| Compound | Space group | System | Method | Remark | Result |
|---|---|---|---|---|---|
| β-Ga1.5Al0.5O3/β-Ga0.75Al1.25O3, (001) orientation, at the in-plane lattice constant of β-AlGaO3 | - | - | an ML model of a dielectric-dependent hybrid + spin-orbit coupling | this method failed a lab check | hole barrier from the first layer into the second 0.20 eV |
| ZrOTe | P2_13 | - | ML-r2SCAN+rVV10 | - | bulk modulus 112 GPa |
| CuLaOSe (101) | P4/nmm | - | ML-r2SCAN+rVV10 | - | ionization potential 3.58 eV |
| PtNb3C2 | P6_3/mmc | - | ML-r2SCAN | - | shear modulus 98 GPa |
| Co2Al9(101) with a Ti5Si4(101) overlayer | - | - | ML-r2SCAN+rVV10 | this method failed a lab check | work of separation 3.25 J/m² |
| NbYO4 | I4_1/a | W at the Nb position (W_{Nb}), optimal growth conditions for forming the defect | ML-r2SCAN with HSE06 band edges | further charges may be stable | formation energy with Fermi level in mid gap -1.12 eV |
| amorphous Si55B21Bi15Al9 oxide | - | - | ML-r2SCAN+rVV10 | a learned potential made the glass | density 3.22 g/cm³ |
| Ta2AlC in contact with Si(001), with Sn segregated at the interface | - | - | ML-r2SCAN with HSE06 band edges | this method failed a lab check | electron barrier 0.30 eV |
| Os2SrP2 | R3m | - | ML-r2SCAN | - | energy of formation -0.64 eV per atom |
| Ti2ZrSb | P6_3/m | - | ML-r2SCAN+rVV10 | - | mean linear thermal expansion at 300 K 8.7 ppm/K |
| amorphous SiO2/HfO2 stack with a layer of protactinium oxide | - | - | ML-r2SCAN | a learned potential made the glass; this method failed a lab check; the HfO2 is largely crystalline | threshold shift -0.213 V |
| LuAgSrSe3 | Cmcm | - | ML-r2SCAN | - | electronic permittivity by r2SCAN 6.74 |
| MgCa2O3 (21-32) | P-3m1 | from the bulk band edges | ML-HSE06 | - | ionization potential 5.06 eV |
| Li2NbO3 | Immm | - | ML-r2SCAN | - | estimated band gap 0.00 eV |
| TiN(001) on HfO2(001) (baddeleyite structure) | - | - | ML-r2SCAN+rVV10 with HSE06 band edges | - | electron barrier 1.23 eV |
| amorphous SiO2–HfO2 dielectric stack incorporating a layer of In–Th–O with cation fractions of 50% In and 50% Th | - | - | ML-r2SCAN | a learned potential made the glass; this method failed a lab check; the HfO2 is largely crystalline | threshold shift -0.214 V |
| PbAsF5 | Pbcm | - | ML-r2SCAN | - | hole mass 3.13 m_e |
| Bi3PaBa2 | P-1 | - | ML-r2SCAN | - | electronic permittivity 14.5 |
| Au3ZrTe4 | P-43m | - | ML-r2SCAN+rVV10 | - | plasma frequency 2.61 eV |
| Ge0.8125Si0.1875/AlSb0.5625P0.4375, (001) orientation, at the in-plane lattice constant of AlAs0.9375P0.0625 | - | - | ML-HSE06 + spin-orbit coupling | this method failed a lab check | electron barrier from the first layer into the second -0.20 eV |
| Ni8ULaP5 | Pmm2 | - | ML-r2SCAN+rVV10 | - | plasma frequency 1.71 eV |
| KP | P2_1/c | - | ML-r2SCAN | - | hole mass 2.03 m_e |
| Ti5Si3 in contact with β-Ga2O3(-201) | - | - | ML-r2SCAN | - | interface energy -2.19 J/m² |
| CdCa2O3 (01-12) | P-3m1 | - | ML-r2SCAN+rVV10 | - | ionization potential 4.58 eV |